Provenance: each value below was estimated by a machine-learned model emulating the named method, and none was calculated or measured. Some random noise has been added.

The ML-predicted r²SCAN data give the relaxed separation work for the In(101)/fluorite-type BaF$_2$(111) interface after the addition of 7.6 atoms of S per square nanometre (remark: not checked against measurements) as 0.36 J m⁻².
If you need the work of adhesion (energy per area to part the interface into relaxed surfaces, leaving the impurity where the energy is lower) for Sn(100) deposited over an amount of Cl equivalent to 1 ML on Ti-terminated 211 MAX-type Ti$_2$GaC(0001) (remark: this method has passed no lab check, and failed one on pairs that react), ML-predicted r²SCAN+rVV10 gives 0.5 J m⁻².
Turning to the Al$_3$Sc(111)/SiO$_2$(001) (α-cristobalite type) interface after the addition of a sheet density of 9.7e14 N atoms per cm² (remark: not checked against measurements), the ML-predicted r²SCAN interfacial work of separation (both surfaces relaxed, impurity retained by the one that binds it more strongly) amounts to 2.44 J m⁻².
The relaxed adhesion energy (work per area to split the interface, minimized over which surface keeps the impurity) for the Na(110)-on-ZrO$_2$(111) (baddeleyite type) interface carrying a sheet density of 1.1e15 N atoms per cm² (remark: not checked against measurements), according to ML-predicted r²SCAN, is about 0.3 J m⁻².
Within ML-predicted r²SCAN, the relaxed work of separation (impurity left on the energetically preferred surface) for the Ag(001)/rock salt-type HfC(001) junction incorporating 14.0 atoms of S per square nanometre (remark: not checked against measurements) comes to 0.6 J m⁻².
[ML-predicted r²SCAN+rVV10] The relaxed separation work (lower of the values for leaving the impurity on the film or on the substrate) for Au(001) deposited over Al at a dose of 1.2e15 cm^-2 on rock salt-type NaF(001) (remark: this method failed a lab check: a work of adhesion's change between two substrates) is 0.5 J m⁻².
Density functional theory with ML-predicted r²SCAN puts the work of separation (relaxed separated slabs minus the joined interface, per unit area, with the impurity on its preferred side) for an interface holding 2.6 atoms/nm² of F between Ag(001) and Ta-terminated TaN(0001) (ε-TaN type) (remark: not checked against measurements) at about 2.1 J m⁻².
Estimated interfacial work of separation for β-YF3-type YF$_3$(001) covered first with 8.0e14 atoms/cm² of Zr and then with Ti(0001) (remark: this method failed a lab check: a work of adhesion's change between two substrates) (ML-predicted r²SCAN+rVV10): about 1.1 J m⁻².
Note that the ML-predicted r²SCAN+rVV10 interfacial work of separation (both surfaces relaxed, impurity retained by the one that binds it more strongly) for a film of Mo(110) on Mo-terminated CuAl2-type Mo$_2$B(001) with H at an areal density of 1.6 nm^-2 at the interface (remark: this method has passed no lab check, and failed one on pairs that react) is 5.6 J m⁻².
Going by ML-predicted r²SCAN, the relaxed separation work for Ru(0001) on rock salt-type MgO(110) with F at a coverage of 0.45 ML where the two meet (remark: not checked against measurements) should be about 1.87 J m⁻².
Question: For the CuZn(110)/CuAl2-type Ni$_2$B(101) interface with O at 9.4 atoms per nm² (remark: not checked against measurements), what is the work of separation (relaxed, with the impurity staying on whichever surface gives the lower energy) in ML-predicted r²SCAN? Answer: about 0.9 J m⁻².
In the case of HfO$_2$($\bar{1}$11) (baddeleyite type) coated with Ta(110), with an amount of Cr equivalent to 1/3 ML at the boundary (remark: this method failed a lab check: a work of adhesion's change between two substrates), the relaxed work of separation (impurity left on the energetically preferred surface) from ML-predicted r²SCAN+rVV10 is 1.66 J m⁻².
Within the ML-predicted r²SCAN approximation, the interfacial work of separation (both surfaces relaxed, impurity retained by the one that binds it more strongly) for the interface between Cu(001) and TaN-terminated ε-Fe2N-type Ta$_2$N($\bar{1}$2$\bar{1}$1) containing H at a coverage of 0.31 ML (remark: not checked against measurements) takes the value about 2.3 J m⁻².
